{"compound": "YCu2IrAu4", "space_group": "P4/mmm", "method": "ML-DFT (r2SCAN)", "cohesive energy Ec [eV per atom]": 4.3}